Estimated by a model fitted to DFT

ML-predicted r2SCAN+rVV10 gives a film of P63/mmc Ta2AlC(0001) on P-4m2 CdZnTe2(100) [zincblende (110)] (remark: this method failed a lab check: work of separation) an ideal work of separation (W_sep) of 2.28 J/m^2. ML-predicted r2SCAN+rVV10 gives a film of Pm-3m LaCd(110) on I-42d CuGaSe2(110) (remark: this method failed a lab check: work of separation) an ideal work of separation (W_sep) of 1.78 J/m^2.